The numbers that follow are not calculations or measurements: all are machine-learned estimates of what the specified method would give. Some random noise has been added.

[estimated HSE06] The capture energy (drop in energy on adding one neutral interstitial to the neutral cluster) for the complex formed when the O_i defect joins a complex of one vacancy and two S on adjoining lattice sites in α-Ge is 1.92 eV.
Applied to Au(i)–Zr(Si) in elemental silicon (Si), estimated HSE06 gives the binding energy of the complex (energy released on pairing) for neutral pair from neutral constituents as 3.1 eV.
The short answer is that the estimated HSE06 total binding energy (energy released on assembling the neutral cluster from isolated neutral defects) for a vacancy with one B and one Se on neighbouring lattice sites in diamond-cubic Ge (Fd-3m, #227) is 2.6 eV.
With the estimated HSE06 functional, the total binding energy for a cluster of one N and one Se substituted next to a vacancy in germanium (remark: all defects neutral) works out to 3.7 eV.
Note that the estimated HSE06 association energy (energy cost of separating the pair) for neutral pair from neutral constituents for a vacancy of Ge next to Sn on Si's site in zinc-blende SiGe (F-43m, an ordered alloy) is 0.9 eV.
The estimated HSE06 number for the interstitial-to-cluster binding energy of the complex formed when the B_i defect joins a vacancy whose nearest neighbours include three Ge in diamond cubic Si (Fd-3m) (remark: all defects neutral) is about 7.1 eV.
In the case of one Cr atom in an interstitial position added to a vacancy whose nearest neighbours include three Al in diamond-cubic germanium, the trap binding energy (last interstitial only, all species neutral, positive if trapped) from estimated HSE06 is about 2.54 eV.
We consider interstitial Sc neighboring a substitutional vanadium impurity at the Si site in zinc blende Si0.5Ge0.5 (F-43m, compositionally ordered alloy), for which the estimated HSE06 pair binding energy for neutral pair from neutral constituents (energy cost of separating the pair) is 1.62 eV.
Entry for a vacancy with one Be and two Ga on neighbouring lattice sites in diamond-cubic Ge (remark: all defects neutral): estimated HSE06 total binding energy = 1.9 eV.
The estimated HSE06 full dissociation energy (cost of separating the cluster into a vacancy and individual dopants, all neutral) for a vacancy with one Se and one Al on neighbouring lattice sites in diamond cubic Si (No. 227) is 4.2 eV.
The value we adopt for the estimated HSE06 binding energy (positive if they attract) (between neutral defects) of a substitutional vanadium atom neighboring a substitutional tungsten atom in diamond cubic Si is 2.0 eV.
Our estimated HSE06 estimate of the binding energy of the complex (energy released on pairing) for neutral defects for Al on Ge's site next to interstitial Nb in zinc-blende SiGe (F-43m, an ordered alloy) is 1.7 eV.
Using estimated HSE06, we find that the binding energy of the complex (neutral pair from neutral constituents, positive means attraction) for the Ta(i)–Cl(Si) complex in diamond cubic silicon is 2.1 eV.
As for a Ba substitutional on Si neighboring a Br substitutional on Ge in zincblende SiGe (an ordered alloy), the E$_{bind}$ (neutral pair from neutral constituents, isolated defects minus complex) with estimated HSE06 comes out at 3.4 eV.
With the estimated HSE06 functional, the incremental binding energy (separate cluster and interstitial minus the combined complex, all neutral) for a complex of one vacancy and three Ga on adjoining lattice sites in diamond-cubic Ge (Fd-3m) with an extra Ta atom between lattice sites attached works out to 2.81 eV.
Note on interstitial F next to interstitial F in diamond cubic Si (Fd-3m): binding energy (positive if they attract) (between neutral defects) with estimated HSE06 is 1.3 eV.
At the estimated HSE06 level, the complex binding energy (positive means attraction) for neutral pair from neutral constituents for a Sb–Y defect pair (Sb(Ge)–Y(Si)) in zincblende Si0.5Ge0.5 (alloy in an ordered configuration) is 2.3 eV.
For a vacant site bordered by two B in substitutional positions in silicon (Si), we find the estimated HSE06 total association energy (energy released when the vacancy and all dopants come together, all species neutral) to be 1.9 eV.
